compound, symmetry, system, theory, ΔE_O (RPBE) [eV]
Ti12RbS16, P-1, (-111) face, ML-RPBE, -1.60